{"formula": "Li2ZnGeTe4", "sg": "I-42m", "case": "(116)-oriented surface", "xc": "ML-r2SCAN", "surface energy [J/m²]": 0.34}
{"formula": "Li2CaF4", "sg": "I422", "xc": "ML-r2SCAN", "enthalpy of formation [eV per atom]": -3.54}
{"formula": "Mn6GaAs", "sg": "C2", "xc": "ML-r2SCAN", "estimated band gap Eg [eV]": 0.00}
{"formula": "CrB-type NiB(010)/tetragonal Ba2HfS4(001) stack", "xc": "ML-r2SCAN+rVV10 with HSE06 band edges", "remark": "this method failed a lab check", "φBn [eV]": -0.19}
{"formula": "AlCuPd2", "sg": "Pmmn", "xc": "ML-r2SCAN", "estimated band gap Eg [eV]": 0.00}
{"formula": "a-HfO2 covered by FeTi", "xc": "ML-r2SCAN", "remark": "a learned potential made the glass", "unrelaxed W_sep [J/m²]": 3.56}
{"formula": "cubic triuranium silicide", "case": "(111)-oriented surface", "xc": "ML-r2SCAN", "electron work function [eV]": 3.47}
{"formula": "cubic Ar(100)/rhombohedral RbErO2(10-14) junction", "xc": "ML-r2SCAN+rVV10", "remark": "this method failed a lab check", "W_sep [J/m²]": 0.12}
{"formula": "hexagonal NiAs(10-10)/TiO2(110) [P42/mnm] stack, coincidence cell 4", "xc": "ML-r2SCAN+rVV10 with HSE06 band edges", "remark": "this method failed a lab check", "φBn [eV]": 0.52}
{"formula": "h-BN monolayer/Mo(100)", "xc": "ML-r2SCAN+rVV10 with HSE06 band edges", "remark": "this method failed a lab check", "φBn [eV]": 1.91}
{"formula": "CsRbGa2S4", "sg": "C2/c", "xc": "ML-r2SCAN", "isotope-pure κph at T = 300 K, averaged over directions (BTE, r2SCAN) [W m⁻¹ K⁻¹]": 0.59}
{"formula": "SiGe(110) covered by CoSn2", "xc": "ML-r2SCAN with HSE06 band edges", "remark": "this method failed a lab check", "φBn [eV]": 0.76}
{"formula": "Fr3PaSi2O8", "sg": "P-3m1", "xc": "ML-HSE06", "estimated band gap Eg [eV]": 4.65}
{"formula": "rhombohedral Fe2O3(0001)/hexagonal MoSe2(0001) heterojunction", "xc": "ML-r2SCAN+rVV10 with HSE06 band edges", "valence band offset of Fe2O3 with respect to MoSe2 [eV]": -0.57}
{"formula": "YbNiIn2", "sg": "Cmcm", "xc": "ML-r2SCAN", "enthalpy of formation [eV per atom]": -0.48}
{"formula": "B6H6N2O3", "sg": "P-1", "xc": "ML-r2SCAN+rVV10", "conduction-band effective mass [m_0]": 2.8}
{"formula": "yttrium(III) selenide", "sg": "R-3c", "case": "V_Se× defect, Se-rich", "xc": "ML-r2SCAN+rVV10", "formation energy [eV]": 4.82}
{"formula": "melt-quenched amorphous Si0.63Na0.31B0.06O1.505", "xc": "ML-r2SCAN+rVV10", "remark": "a learned potential made the glass", "modulus of elasticity [GPa]": 49.4}
{"formula": "magnesium thioaluminate", "sg": "I-4", "xc": "ML-HSEsol", "static dielectric constant κ": 6.7}
{"formula": "Sr2Sc2Ni7Rh", "sg": "R3m", "xc": "ML-r2SCAN", "enthalpy of formation [eV per atom]": -0.24}
{"formula": "RbMn2I5", "sg": "C2/m", "xc": "ML-r2SCAN", "electronic part of the relative permittivity (εel)": 4.04}
{"formula": "bismuth arsenate", "sg": "P21/c", "xc": "ML-HSE06", "static dielectric constant κ": 39.4}
{"formula": "hexagonal Zr5Al3C(0001)/loellingite FeAs2(010) junction", "xc": "ML-r2SCAN+rVV10", "remark": "this method failed a lab check", "W_sep [J/m²]": 2.94}
{"formula": "O-terminated diamond(111) covered by ZrNi", "xc": "ML-r2SCAN with HSE06 band edges", "remark": "this method failed a lab check", "φBn [eV]": 3.73}